Estimated by a model fitted to DFT

## 4H-SiC (space group P63mc), Mg_Si-Nb_C complex
ML-predicted HSE06 results
neutral complex dissociation energy: 3.97 eV

## diamond cubic Si, complex of a single Pd atom replacing Si and one Pt atom in place of a host Si atom at nearest-neighbour separation
ML-HSE06 results
binding energy (positive if they attract) (Pd_Si(-1) + Pt_Si(-1) → Pd_Si–Pt_Si(-2)): 1.02 eV

## HfO2 (space group Pca21), sodium on the hafnium site next to strontium in place of one hafnium atom
ML-estimated HSE06 results
energy gain upon Na_Hf(-1) + Sr_Hf(-2) → Na_Hf–Sr_Hf(-3): 0.48 eV

## β-Ga2O3, C substituting for O paired with Te in place of one O atom
estimated HSE06 results
binding energy (positive if they attract) (C_O(-2) + Te_O(0) → C_O–Te_O(-2)): 0.41 eV

## wurtzite GaN (space group P63mc), vacancy of Ga next to interstitial vanadium (V, which isn't a vacancy)
ML-predicted HSE06 results
E_bind (energy released on pairing) for E_F at midgap: 5.24 eV